Learned estimates of DFT results for real and hypothetical materials.

We ran ML-r²SCAN on a (111)-oriented ZrAg₂Zn surface [F4̄3m] and found that its E_vac − EF is 4.4 eV.

We ran ML-r2SCAN+rVV10 on a (001)-oriented Tl₅CoTiVTe₈ surface [P2₁2₁2] and found that its IP is 4.8 eV.

We ran ML-r2SCAN+rVV10 on LiBi3Te5 [C2/m] and found that its static dielectric constant ε0 is 98.

When the (20-1) surface of Y2OsPd3 [Cm] is calculated with ML-r²SCAN, the surface formation energy is 1.5 J/m^2.

We ran ML-r2SCAN+rVV10 on Cs₆Ba₆In₅AlP₁₂ [P2/c] and found that its shear modulus of elasticity is 15 GPa.

We ran ML-r²SCAN on Zn₆Co₄NiPd [Pm] and found that its predicted electronic band gap is 0.0 eV.

We ran ML-HSE on CuSbF₇ [Imma] and found that its predicted electronic band gap is 4.9 eV.

We ran ML-r2SCAN+U on Sr₂CaTi₆Co₃O₁₈ [Pmn2₁] and found that its electron band mass is 1.3 m_0.

When Al-ended 211 MAX-structured V₂AlC (0001) covered by Hf (0001) is calculated with ML-r2SCAN+rVV10 (remark: this method failed a lab check), the separation work is 3.8 J/m^2.

We ran ML-r2SCAN with hybrid band edges on an a-Al₀.₆La₀.₄O₁.₅/GaAs stack (remark: a learned potential made the glass; this method failed a lab check) and found that its conduction-band offset ΔEc (Al₀.₆La₀.₄O₁.₅ relative to GaAs) is 2.2 eV.

When a (011)-oriented LiCdAlP₂ surface [I2₁2₁2₁] (from the bulk band edges) is calculated with ML-r2SCAN+rVV10, the IP is 4.7 eV.

We ran ML-r²SCAN on Sb in Ru at 600 K and found that its free energy change per solute atom on segregation from the bulk to grain boundaries is -0.8 eV.

We ran ML-r²SCAN on a neutral missing oxygen atom in Cs₂PbSiO₅ [P2₁] (O-rich) and found that its E_form is 1.3 eV.

We ran ML-r²SCAN on the (100) surface of Re6Pd5 [Immm] and found that its surface formation energy is 2.4 J/m^2.

We ran ML-r²SCAN on the Ag host with Ba solute at T = 600 K and found that its free energy change per solute atom on segregation from the bulk to grain boundaries is -1.4 eV.

When Ag₃BiO₃ [R3c] is calculated with ML-r²SCAN, the high-frequency dielectric constant is 6.5.